Compound & Symmetry & Case & Theory & Result \\
\hline
RhNbS4 & P-6m2 & - & ML-r²SCAN+rVV10 & R(633 nm) 37 % \\
Rb2GdIO6 & P2_1/c, No. 14 & - & ML-DFT (r2SCAN) & maximum spin moment within an atomic sphere 6.9 μB \\
SrMo & P4/nmm & - & ML-DFT (r2SCAN) & imaginary part of the dielectric constant at a wavelength of 633 nm 16 \\
LuMoN3 & P2_1/m, No. 11 & at T = 300 K & ML-DFT (r2SCAN) & CV per unit volume 2.2 MJ/(m³ K) \\
Mg4Ti27Cu2N30 & C2/m, No. 12 & - & ML-DFT (r2SCAN) & R(550 nm) 47 % \\
Hf3PuS8 & R-3m, No. 166 & - & ML-r²SCAN+rVV10 shifted to the HSE06 gap & η_max of an ideal 0.5 μm thick solar cell (direct transitions only) 23 % \\
SrCa2Te3 & P-3m1, No. 164 & - & ML-r²SCAN+rVV10 & hole density-of-states effective mass 0.8 mₑ \\
Ca2Zn2P3 & C2/m, No. 12 & at T = 300 K & ML-DFT (r2SCAN) & % of heat-carrying phonon scattering from 4ph processes 7 \\
Ag2CdSnS4 & I-42m, No. 121 & - & ML-DFT (r2SCAN) & intensity of the strongest IR band 724 km/mol \\
cubic AlP(110)/Th3P4-type Th3Sb4(110) interface & - & - & ML-r²SCAN+rVV10 & interface dipole barrier 0.6 eV \\
Sr3SmRu2O9 & P6_3/mmc, No. 194 & - & ML-DFT (r2SCAN) & Debye characteristic temperature 379 K \\
cubic VFeSb(110)/cubic La2Hf2O7(110) interface & - & - & ML-r²SCAN+rVV10 & shortest interatomic distance across the interface 1.8 Å \\
YSn(PO4)2 & C2, No. 5 & - & ML-r²SCAN+U & net magnetization 0.00 μB per atom \\
Ca2Pd2GeAs & P-6m2, No. 187 & - & ML-DFT (r2SCAN) & spectral extent of optical hyperbolicity 0.38 eV \\
Al10V12GaSn & I4/m & - & ML-DFT (r2SCAN) & wavelength at the reflectance minimum 533 nm \\
ScNi4Cu & F-43m & - & ML-DFT (r2SCAN) & volume 12 Å³/atom \\